Estimates for ideal, clean interfaces

Fm-3m ScSb(100) on Pm-3m BaSnO3(100) | ML-predicted r2SCAN+rVV10 (remark: this method failed a lab check: work of separation) | work of separation: 1.61 J m⁻²